Output of a DFT surrogate for real and hypothetical materials:

* manganese niobium oxide (MnNb3O6) (space group C2/m, No. 12): ML-r2SCAN+U (remark: without LO-TO splitting) highest phonon wavenumber at q = 0 (without LO–TO splitting) 673 1/cm
* Si41C39 (space group Cm): ML-r2SCAN (remark: without LO-TO splitting) highest phonon wavenumber at q = 0 (without LO–TO splitting) 955 1/cm
* RaSi7N10 (space group Pc, No. 7): ML-r2SCAN (remark: without LO-TO splitting) highest phonon wavenumber at q = 0 (without LO–TO splitting) 1185 1/cm
* LiLu2HO3 (space group Immm, No. 71): ML-r2SCAN (remark: without LO-TO splitting) highest phonon wavenumber at q = 0 (without LO–TO splitting) 1597 1/cm
* SiGeSe2S3 (space group C2/c, No. 15): ML-r2SCAN+rVV10 (remark: without LO-TO splitting) highest phonon wavenumber at q = 0 (without LO–TO splitting) 584 1/cm
* Ba2ZrSe2S2 (space group Pbam, No. 55): ML-r2SCAN (remark: without LO-TO splitting) highest phonon wavenumber at q = 0 (without LO–TO splitting) 361 1/cm
* scandium niobium oxide (ScNb3O6) (space group P6_322, No. 182): ML-r2SCAN (remark: without LO-TO splitting) highest phonon wavenumber at q = 0 (without LO–TO splitting) 701 1/cm
* barium zirconium oxide (BaZr5O11) (space group P2_1/c, No. 14): ML-r2SCANh (remark: without LO-TO splitting) highest phonon wavenumber at q = 0 (without LO–TO splitting) 798 1/cm